Estimated by a model fitted to DFT

ML-estimated r2SCAN+rVV10 run on Pmn21 Ag3PS4(100) on P43212 Y2Ge2O7(001) finished: work of separation = 0.83 J/m²
ML-estimated r2SCAN+rVV10 run on Pm-3m YPd3(110) on I-42d CuInS2(103) (remark: this method failed a lab check: work of separation) finished: work of separation = 2.23 J/m²